To the reader: each result here is what a machine-learned model estimates the named functional would give, not a calculation or measurement. Some random noise has been added.

The estimated r2SCAN value of the dopant segregation energy (best interface site relative to the semiconductor interior, negative if the interface is preferred) for the Sr5Si3/SiGe(001) interface with an extra H atom between lattice sites (remark: an idealized interface) is -1.4 eV.
According to estimated r2SCAN, the interfacial dopant segregation energy for the amorphous Y0.8Sr0.2O1.4/Si(001) interface with a single Be atom replacing Si (remark: an idealized interface; a learned potential made the glass) equals -1.00 eV.
Within the estimated r2SCAN approximation, the interface segregation energy (lowest-energy interface site minus semiconductor bulk site) for the S interstitial placed at the Pt2Si (ThH2 type)-on-Si(110) interface (remark: an idealized interface) takes the value -1.36 eV.
Modelling substitutional C at the buried interface of La-covered SiGe(001) (remark: an idealized interface) with estimated r2SCAN, one finds that the minimum segregation energy (interface minus semiconductor interior, at the most favourable site) is -0.93 eV.
The estimated r2SCAN segregation energy for an interface between Nb3Au2 and SiGe(110) containing W at an interstitial site (remark: an idealized interface) is -3.42 eV.
Estimated r2SCAN predicts the interfacial dopant segregation energy for the WGe2/Si(110) interface with an interstitial Ti atom (remark: an idealized interface) to be -1.24 eV.
In the estimated r2SCAN description of substitutional Te at the interface of Lu on Si(111) (remark: an idealized interface), the interface segregation energy is -2.27 eV.
For a substitutional N atom located at the Si(111)/V4As3 (relaxed from COD 1527137) boundary (remark: an idealized interface), the segregation energy (final minus initial energy as the dopant leaves the semiconductor interior for the best interface site) expected from estimated r2SCAN is -2.2 eV.
Turning to PtGe2 on Si(110) with interstitial Co at the interface (remark: an idealized interface), the estimated r2SCAN segregation energy amounts to -1.6 eV.
Q: What is the estimated r2SCAN segregation energy for Mn at an interstitial site at the interface of ZrC (rock salt) on SiGe(001) (remark: an idealized interface)? A: -3.1 eV.
For a single Ga atom replacing Ge at the interface that Ge(001) forms with amorphous Al2Si2O7 (remark: an idealized interface; a learned potential made the glass), we find the estimated r2SCAN segregation energy (final minus initial energy as the dopant leaves the semiconductor interior for the best interface site) to be -0.6 eV.
Note on one Se atom in place of a host Si atom sitting between the amorphous HfO1.22N0.52 film and the SiGe(001) surface (remark: an idealized interface; a learned potential made the glass): segregation energy (dopant energy at the best interface site minus that inside the semiconductor) with estimated r2SCAN is -1.6 eV.
For the segregation energy (dopant energy at the best interface site minus that inside the semiconductor) for a single Sn atom replacing Si at an interface site in the MoN/Si(110) stack (remark: an idealized interface), the estimated r2SCAN value is -0.7 eV.
System: a substitutional B atom at an interface site in the Al (fcc)/Ge(001) stack (remark: an idealized interface); functional: estimated r2SCAN; bulk-to-interface transfer energy (dopant energy at the best interface site minus that in the semiconductor): -0.8 eV.
For reference, the estimated r2SCAN interfacial segregation energy (energy at the preferred interface site, taking the semiconductor interior as zero) for P substituting for Si at the interface between GdSi2 and Si(001) (remark: an idealized interface) is -1.3 eV.
The entry for Sn on a host lattice site at the plane of contact between Ir and Si(111) (remark: an idealized interface) records the estimated r2SCAN segregation energy (best interface site versus semiconductor bulk, negative values favour pile-up) as -0.4 eV.
